Approximate values from a learned model for possibly hypothetical materials (not simulated directly)

Calculations on CoLaMnPd2 (I-4m2, tetragonal) with ML-r2SCAN yield a Poisson ratio of 0.375. Calculations on SrGaAlS4 (P4/nbm) with ML-r2SCAN+rVV10 yield a Poisson ratio of 0.246. Calculations on CaPd4Al6 (P-6m2) with ML-r2SCAN yield a Poisson ratio of 0.342. With ML-r2SCAN, we obtain for Cu3Fe2NiSc12 (Immm, orthorhombic) a Poisson ratio of 0.305. Calculations on As2LuO4 (I41/amd, tetragonal) with ML-r2SCAN+U yield a Poisson ratio of 0.309. Calculations on LaPdZnGa2 (Imm2) with ML-r2SCAN yield a Poisson ratio of 0.343. Calculations on Rh4TiZn (P21/c, monoclinic) with ML-r2SCAN yield a Poisson ratio of 0.321. Calculations on L21 Cu2ErIn with ML-r2SCAN yield a Poisson ratio of 0.296. Calculations on Na3(B12H12)Cl (R-3m) with ML-r2SCAN yield a Poisson ratio of 0.248. Calculations on Br4OsSc4 (C2/c, monoclinic) with ML-r2SCAN yield a Poisson ratio of 0.246. With ML-r2SCAN, we obtain for ordered Mg3In2Si0.4Sn0.6Pd2Rh (Cmcm, orthorhombic) a Poisson ratio of 0.319. Calculations on K2S (P63/mmc) with ML-r2SCAN+rVV10 yield a Poisson ratio of 0.290.